ML-r2SCAN gives Y2Cu2GeGa (P-6m2) a Drude plasma frequency of 3.83 eV.

ML-r2SCAN+rVV10 gives DyY7Pt2Rh2 (P3m1) a Drude plasma frequency of 2.12 eV.

ML-r2SCAN gives Nb10Ge6B (P-31m) a Drude plasma frequency of 3.08 eV.

ML-r2SCAN+U predicts that Cu6NbO8 (I41/acd) has a Drude plasma frequency of 0.67 eV.

ML-r2SCAN gives La2RuGe2 (C2/m) a Drude plasma frequency of 1.84 eV.

ML-r2SCAN+rVV10 predicts that Au2VSe4 (P-42m) has a Drude plasma frequency of 1.86 eV.

ML-r2SCAN+rVV10 gives Pr2MnN3 (Immm) a Drude plasma frequency of 1.57 eV.

ML-r2SCAN+rVV10 gives Y4Se3S (Cmmm) a Drude plasma frequency of 3.86 eV.

ML-r2SCAN gives Ca5In (P4/mmm) a Drude plasma frequency of 3.58 eV.

ML-r2SCAN predicts that Mg2Sc3Al7RuRh5 (Immm) has a Drude plasma frequency of 3.32 eV.

ML-r2SCAN gives Ca2Rh3CoSi4 (P-4m2) a Drude plasma frequency of 3.68 eV.

ML-r2SCAN gives Sc6Ag2FeO (Fm-3m) a Drude plasma frequency of 2.03 eV.